# A fitted model's guesses for possibly hypothetical materials

## ZnNa2B6O11 [C2/c, monoclinic]
ML-r²SCAN results
hole mass: 8 m_e

## Cu2Na3HSb4O14 [P-1, triclinic]
ML-r²SCAN results
hole mass: 11 m_e

## Pr2UO6 [Immm]
ML-r²SCAN results
hole mass: 1.9 m_e

## KLiCe2S5 [I4/mcm]
ML-r²SCAN results
hole mass: 1.5 m_e